Surrogate-model predictions

* P63/mmc ZrNi3(10-10) on Fm-3m Ag(111): ML-estimated r2SCAN+rVV10 work of separation 3 J/m²
* monoclinic MoO2(10-1)/oP10-CrB4(001): ML-estimated r2SCAN+rVV10 work of separation 3.2 J/m²
* R-3 CaSnO3(0001) on R-3c Cr2O3(01-12): ML-estimated r2SCAN+rVV10 work of separation 1.1 J/m²
* fcc Cu(110)/fcc Th(111): ML-estimated r2SCAN+rVV10 work of separation 3.1 J/m²
* Au(111) on BaF2(110) (fluorite structure): ML-estimated r2SCAN+rVV10 (remark: this method failed a lab check: a work of adhesion's change between two substrates) work of separation 0.4 J/m²
* tetragonal SrGa4(112)/cubic Pd3Sn(100): ML-estimated r2SCAN+rVV10 work of separation 3.1 J/m²
* P-3m1 Ta2C(0001) on Pm-3m MgPd(111): ML-estimated r2SCAN+rVV10 work of separation 3.7 J/m²
* cubic Ir(110)/orthorhombic SrH2(001): ML-estimated r2SCAN+rVV10 (remark: this method failed a lab check: work of separation) work of separation 2.5 J/m²
* tetragonal V3B2(100)/orthorhombic CaTi2O4(001): ML-estimated r2SCAN+rVV10 work of separation 2.7 J/m²
* tetragonal TiH2(101)/AlB2-type YbSi2(11-20): ML-estimated r2SCAN+rVV10 work of separation 1.5 J/m²
* Fm-3m NaI(100) on P-3m1 HfS2(0001): ML-estimated r2SCAN+rVV10 work of separation 0.2 J/m²
* InSe(0001) (P63/mmc)/rhombohedral RbErS2(0001): ML-estimated r2SCAN+rVV10 work of separation 0.2 J/m²
* bcc Cs(111)/cubic CdSe(111)A: ML-estimated r2SCAN+rVV10 (remark: this method failed a lab check: work of separation) work of separation 1.4 J/m²
* tetragonal SrMoO4(001)/rock-salt CdO(100): ML-estimated r2SCAN+rVV10 work of separation 0.6 J/m²
* orthorhombic Ag2BaSnSe4(010)/antifluorite Be2C(111): ML-estimated r2SCAN+rVV10 work of separation 0.4 J/m²
* D022 NbGa3(112)/monoclinic TaSe3(001): ML-estimated r2SCAN+rVV10 work of separation 1 J/m²